Rough figures, taken from calculations and perturbed at random.

The shift of the electron barrier for the gallium impurity occupying germanium site 3 in plane 4, surrounded by 2 Ge and 2 Si, at an amorphous Ti₀.₅₀(Si,Ge)0.50 contact on Si₀.₅Ge₀.₅ (sample 10), according to approximate HSE06 + SOC, is 0.53 eV.
The conduction offset (film less substrate) obtained with approximate r2SCAN+rVV10 with HSE06 band edges for R-3m CaGa2As2(11-20) on P-4m2 AlGaAs2(100) [zincblende (110)] is -0.06 eV.
Our approximate hybrid DFT (HSE06) estimate of the transition level above valence band (-1/-2) for Al_Si–N_O in α-quartz SiO₂ is 5.62 eV.
According to approximate HSE06 + SOC, the hole barrier from the first layer into the second for the GaP₀.₁₂₅As₀.₈₇₅–Al₀.₃₇₅In₀.₆₂₅P heterointerface, pseudomorphic on GaAs(001) equals about 0.57 eV.
Based on approximate HSE06 + SOC, the hole barrier from the first layer into the second for the Hg₀.₃₁₂₅Zn₀.₆₈₇₅Se₀.₉₃₇₅Te₀.₀₆₂₅–Hg₀.₃₇₅Zn₀.₆₂₅S₀.₃₇₅Se₀.₆₂₅ heterointerface, pseudomorphic on ZnSe(001) is estimated at 0.2 eV.
Approximate PBE0 puts the transition level above valence band (-1/-3) for La_Hf–Sr_Hf in monoclinic HfO₂ (remark: the host may rearrange around La_Hf–Sr_Hf(-1)) at 1.45 eV.
With approximate DFT (r2SCAN), the metastable transition level above valence band (+2/+1) for Hf_La–Hf_La in hexagonal La₂O₃ (#164) is 4.31 eV.
The value we adopt for the approximate r2SCAN+rVV10 with HSE06 band edges electron barrier of the F-43m NiMnSb(111)/P6₃/mmc WS₂(0001) interface (remark: this method failed a lab check: a barrier's change between two metals on one substrate) is 0.7 eV.
Evaluating the transition level above valence band (+1/0) for V_Si–Hᵢ in ZrSiO₄ (#141) (remark: the host may rearrange around v_Si–H_i(+1); the host may rearrange around v_Si–H_i(0)) with approximate PBE0 gives about 2.08 eV.
Here the transition level above valence band (-1/-3) for Si_Sc–V_O in bixbyite Sc₂O₃ is given by approximate PBE0 as 5.3 eV.
For the upper bound on the migration barrier (in all three dimensions) for S migration by the interstitial mechanism in Al2O3 (C2/m, θ-phase, charge 0), the approximate DFT (r2SCAN) value is 2.9 eV.
The segregation energy from the bulk for the Se impurity with 3 titanium and 7 silicon neighbours in a cavity of the amorphous Ti₀.₅₀Si₀.₅₀ overlayer contacting the Si substrate (site 2 of wide sample 2), according to approximate HSE06 + SOC, is about -2.31 eV.
Question: For a Pnma CaTiO₃(001)/Fm-3m CeO₂(110) junction, what is the conduction offset (film less substrate) in approximate r2SCAN+rVV10 with HSE06 band edges? Answer: 0.03 eV.
Property: binding energy (positive if they attract) (Fermi level at the conduction band's bottom); system: Se_As–Si_Ga in ZB GaAs; approximate hybrid DFT (HSE06) value: about 0.2 eV.
